{"compound": "thallium iron chloride TlFeCl4", "space_group": "Pnna, no. 52", "method": "ML-r²SCAN+U+rVV10", "mh* [m_e]": 4}
{"compound": "Cs3KLi2Ag3Cl9", "space_group": "P21", "method": "ML-r²SCAN+rVV10", "mh* [m_e]": 2.3}
{"compound": "Ag1 Na2 O9 P3", "space_group": "P-1, no. 2", "method": "ML-DFT-r2SCAN", "mh* [m_e]": 15}
{"compound": "yttrium niobium zinc sulfide YNb5ZnS10", "space_group": "Pca21, no. 29", "method": "ML-DFT-r2SCAN", "mh* [m_e]": 1.1}
{"compound": "cesium sodium bismuth chloride CsNa2BiCl6", "space_group": "R3, no. 146", "method": "ML-r²SCAN+rVV10", "mh* [m_e]": 12}
{"compound": "HfO(NO3)2", "space_group": "P21", "method": "ML-r²SCAN+rVV10", "mh* [m_e]": 11}
{"compound": "Ba11SrN5ClF8", "space_group": "R-3m", "method": "ML-DFT-r2SCAN", "mh* [m_e]": 5}
{"compound": "B2 Ni3 O6", "space_group": "I41/amd, no. 141", "method": "ML-r²SCAN+U", "mh* [m_e]": 3}
{"compound": "thallium nickel indium iodide TlNiInI6", "space_group": "P4/nbm, no. 125", "method": "ML-r²SCAN+U+rVV10", "mh* [m_e]": 1.3}
{"compound": "bismuth iron oxide Bi2FeO5", "space_group": "Cmc21, no. 36", "method": "ML-r²SCAN+U", "mh* [m_e]": 3}
{"compound": "F12 N3 O6 Pb3 Sb1", "space_group": "P4/nmm, no. 129", "method": "ML-r²SCAN+rVV10", "mh* [m_e]": 4}
{"compound": "calcium yttrium telluride CaY2Te4", "space_group": "Imma, no. 74", "method": "ML-r²SCAN+rVV10", "mh* [m_e]": 0.5}
{"compound": "CsLiInBr3", "space_group": "P21/m", "method": "ML-r²SCAN+rVV10", "mh* [m_e]": 4}
{"compound": "As1 F2 K5 O4", "space_group": "Amm2, no. 38", "method": "ML-DFT-r2SCAN", "mh* [m_e]": 10}
{"compound": "cesium potassium zinc bromide CsKZnBr4", "space_group": "P21/m, no. 11", "method": "ML-r²SCAN+rVV10", "mh* [m_e]": 1.3}
{"compound": "Cs3RbAu2Bi2 intermetallic", "space_group": "Pm, no. 6", "method": "ML-r²SCAN+rVV10", "mh* [m_e]": 1.9}
{"compound": "ordered Al0.75Ga0.25N", "space_group": "Cm, no. 8", "method": "ML-HSE06 with spin-orbit coupling where it matters, averaged at 300 K, over all directions", "avg. mh* at the HSE06 level [m_e]": 1.5}
{"compound": "indium sulfide InS", "space_group": "P63/mmc, no. 194", "method": "ML-r²SCAN, without spin-orbit coupling, averaged at 300 K, over all directions", "average hole effective mass [m_e]": 0.5}
{"compound": "bismuth cobalt telluride BiCoTe", "space_group": "P213, no. 198", "method": "ML-DFT-r2SCAN", "mh* [m_e]": 0.4}
{"compound": "strontium chromium oxide Sr2CrO4", "space_group": "P21/c, no. 14", "method": "ML-r²SCAN+U", "mh* [m_e]": 10}
{"compound": "iron hafnium selenide Fe2HfSe4", "space_group": "P4122, no. 91", "method": "ML-r²SCAN+rVV10", "mh* [m_e]": 2.5}
{"compound": "strontium gallium sulfide SrGa4S7", "space_group": "Pc, no. 7", "method": "ML-r²SCAN+rVV10", "mh* [m_e]": 2.1}
{"compound": "cesium lithium uranium bromide Cs3Li2UBr9", "space_group": "P-3m1, no. 164", "method": "ML-r²SCAN+U", "mh* [m_e]": 8}
{"compound": "Ba1 Ca1 Cr1 O6 Ta1", "space_group": "P-42m, no. 111", "method": "ML-r²SCAN+U", "mh* [m_e]": 4}